Bi₂Li₃AsSe₆ [C2/m] by ML-r2SCAN+rVV10 → E_f -0.7 eV atom⁻¹